Within ML-r²SCAN+rVV10, a bilayer of Ta2CTe2 (remark: this method failed a lab check) is found to have an interlayer separation energy of 0.379 J/m^2.

Within ML-r²SCAN+rVV10, the (331) surface of Cs2NaLuCl6 in Fm-3m is found to have an ionization energy of 6.87 eV.

Within ML-r²SCAN+rVV10, Fm-3m Ir(111) on Fm-3m LiF(100) (remark: this method failed a lab check) is found to have a work of interfacial separation of 0.49 J/m^2.

Within ML-r²SCAN with hybrid band edges, amorphous Ge0.9Sc0.1O1.95 on GaN (remark: a learned potential made the glass; this method failed a lab check) is found to have a conduction band offset (CBO, barrier for electrons) of 1.05 eV.

Within ML-r²SCAN+rVV10, monolayer SnSe on Al(110) is found to have an unrelaxed work of adhesion of 1.04 J/m^2.

A (100)-oriented surface of cubic HgSi2O4 in F-43m, #216 was studied in ML-r2SCAN, where its ionization energy equals 6.43 eV.

Be on the Al site in orthorhombic AlPoI in Pnma, #62 was studied in an ML model of the study of a defect (r²SCAN+rVV10, against HSE06's band edges, with one trapped carrier's self-interaction removed) (remark: further charges may be stable), where its defect formation energy at mid-gap under the most favorable growth conditions equals 0.48 eV.

Tl (0001) bonded to Ti-terminated Ti2AlN (0001) was studied in ML-r²SCAN+rVV10 (remark: this method failed a lab check), where its work of separation (WoS) equals 2.44 J/m^2.

Within ML-r2SCAN, a stack with a mixed oxide of beryllium (75%) and titanium (25%) between amorphous SiO2 and amorphous HfO2 (remark: a learned potential made the glass; this method failed a lab check; the HfO2 is largely crystalline) is found to have a Vth change of 0.117 V.

Within ML-HSE06, Ba4Fe3Se6F4 in Pnma is found to have an estimated electronic band gap of 1.83 eV.

Within ML-r2SCAN, a (100)-oriented surface of orthorhombic SnSiS4 in Cmmm, #65 is found to have an ionization energy of 6.42 eV.

Within ML-r²SCAN+D3, a-HfGaSbSe (atomic ratio Hf:Ga:Sb:Se = 9:4:18:69) (remark: a learned potential made the glass) is found to have a formation energy E_f of -0.34 eV per atom.